ML-r²SCAN predicts that BaRuAl4 (Pmma) has a shear modulus of 34.8 GPa.

ML-r²SCAN gives As3Ba4Pt4SrZn (R3m) a shear modulus of 22.8 GPa.

ML-r²SCAN gives Al4Ga2Sc3 (C2/m) a shear modulus of 68 GPa.

ML-r²SCAN+rVV10 gives CaPo4Sr3 (Cmmm) a shear modulus of 21.3 GPa.

ML-r²SCAN+U+rVV10 gives GdThTe6 (Amm2) a shear modulus of 24.0 GPa.

ML-r²SCAN+U gives Al2Ni6O9 (P-31m) a shear modulus of 114 GPa.

ML-r²SCAN gives AlNi2Ti12 (Im-3m) a shear modulus of 41.5 GPa.

ML-r²SCAN predicts that Al3C3Cr2Mn4 (C2/c) has a shear modulus of 113 GPa.

ML-r²SCAN+U predicts that B7CrFe8K16O32 (Cmm2) has a shear modulus of 27.2 GPa.

ML-r²SCAN predicts that Ag2MgSc8 (C2/m) has a shear modulus of 29.6 GPa.

ML-r²SCAN+D4 gives Ca4Na2S12Y3Yb2 (Cc) a shear modulus of 36.6 GPa.

ML-LDA predicts that CoGa3HfNi (Cm) has a shear modulus of 70 GPa.

ML-r²SCAN predicts that B2MoNi5 (Immm) has a shear modulus of 114 GPa.

ML-r²SCAN+rVV10 gives NF3·HF (Cm) a shear modulus of 4.77 GPa.

ML-r²SCAN predicts that B2IrNb2 (P4/mbm) has a shear modulus of 167 GPa.

ML-r²SCAN predicts that Na2O2Sn (Pbcn) has a shear modulus of 19.4 GPa.

ML-r²SCAN gives Cu2Se3Si (Cmc21) a shear modulus of 31.8 GPa.

ML-r²SCAN+U predicts that Ba2CrFeO5 (P-3m1) has a shear modulus of 65 GPa.

ML-r²SCAN predicts that Ir2PtZr2 (P4/mbm) has a shear modulus of 69 GPa.

ML-r²SCAN gives B2CoTi2 (Cmmm) a shear modulus of 169 GPa.

ML-r²SCAN gives Li3Nb2SbO9 (P-1) a shear modulus of 70 GPa.

ML-r²SCAN gives Cl6LiP (Fm-3m) a shear modulus of 7.9 GPa.

ML-r²SCAN+rVV10 gives BaLa4Se6 (Cmcm) a shear modulus of 26.0 GPa.

ML-r²SCAN predicts that LiReF6 (R-3) has a shear modulus of 14.5 GPa.